compound	space group	case	functional	remark	result
amorphous Ge20Ag10Se38S32	-	-	ML-r²SCAN+rVV10	a learned potential made the glass	gravimetric density 4.11 g/cc
V6WSe11S3	P63/mmc	neutral V vacancy, V-rich	ML-r²SCAN	-	defect formation energy 4.87 eV
Ga<sub>3</sub>Fe<sub>27</sub>PdAu<sub>3</sub> intermetallic	P4mm	-	ML-r²SCAN	-	estimated E<sub>gap</sub> 0.00 eV
CaCs<sub>2</sub>Br<sub>3</sub>F	Immm	-	ML-r²SCAN+rVV10	-	m<sub>h</sub>* 3.3 mₑ
CuZn contact to Si (111)	-	-	ML-r²SCAN	-	interface energy 0.86 J/m2
C16H10CuN12	P-1	-	ML-r²SCAN+rVV10	-	m<sub>h</sub>* 14.6 mₑ
Hf<sub>2</sub>Si contact to Ga<sub>2</sub>AsSb (001)	-	-	ML-r²SCAN	-	interface energy 0.60 J/m2
Ni<sub>4</sub>GeO<sub>6</sub>(10-12) slab	P-3m1	from the bulk band edges	ML-r²SCAN+U	-	valence band maximum below the vacuum level 6.01 eV
indium hafnium niobium nitride (InHf<sub>2</sub>NbN<sub>4</sub>)	P6<sub>3</sub>mc	-	ML-r²SCAN	-	estimated E<sub>gap</sub> 0.00 eV
Sn<sub>8</sub>Ni<sub>8</sub>Co<sub>3</sub>V<sub>11</sub>Sr<sub>6</sub>	C2/m	-	ML-r²SCAN	-	enthalpy of formation -0.25 eV per atom
Al<sub>4</sub>MoPd<sub>8</sub>Au<sub>2</sub> intermetallic	P4/mmm	-	ML-r²SCAN	-	intraband plasma frequency 4.29 eV
rhodium boride (Rh<sub>2</sub>B)	Pnma	(112) facet	ML-r²SCAN	-	oxygen adsorption energy calculated with the r²SCAN functional -0.45 eV
CdSr<sub>2</sub>O<sub>2</sub>Br<sub>2</sub>	C2/m	Te at the Br position (Te<sub>Br</sub>), at the chemical potential limit most favorable to the defect	ML-r²SCAN with HSE06 band edges	further charges may be stable	formation energy with the Fermi level at midgap 1.13 eV
CuBaAs<sub>2</sub>P<sub>3</sub>	P2<sub>1</sub>/m	-	ML-r²SCAN	-	average electron effective mass 0.46 mₑ
Y<sub>3</sub>GaRh<sub>2</sub>Al<sub>3</sub> intermetallic	P-62m	-	ML-GGA-PBEsol	-	bulk elastic modulus 103 GPa
Zn (10-10)/single-layer SnO contact	-	-	ML-r²SCAN+rVV10	-	unrelaxed W<sub>sep</sub> 0.36 J/m2
TaSeCl<sub>3</sub>	P2/c	-	ML-HSE	-	high-frequency dielectric constant 4.28
Ba<sub>2</sub>SnAs<sub>2</sub>O<sub>8</sub>	R-3m	-	ML-HSE	-	estimated E<sub>gap</sub> 4.49 eV
Pm-3m TaIr3(100) on Pnma MgB4(100)	-	-	ML-r²SCAN+rVV10	this method failed a lab check	W<sub>sep</sub> 3.31 J/m2
SrMg<sub>2</sub>P<sub>2</sub>O<sub>8</sub>	P-3	-	ML-G0W0 with spin-orbit coupling	-	estimated E<sub>gap</sub> 8.52 eV
Ag<sub>8</sub>H<sub>20</sub>NiSe<sub>8</sub>	P-1	-	ML-r²SCAN+rVV10	-	estimated E<sub>gap</sub> 0.26 eV
C<sub>6</sub>H<sub>8</sub>O<sub>4</sub>Zn	P2/c	-	ML-r²SCAN+rVV10	-	enthalpy of formation -0.58 eV per atom
amorphous Al<sub>0.43</sub>Si<sub>0.32</sub>La<sub>0.25</sub>O<sub>1.66</sub>	-	-	ML-r²SCAN+rVV10	a learned potential made the glass	Young's modulus 90 GPa
hafnium tantalum germanide (Hf<sub>3</sub>Ta<sub>2</sub>Ge<sub>3</sub>)	P6<sub>3</sub>/mcm	(11-20) facet	ML-r²SCAN	-	work function φ 4.32 eV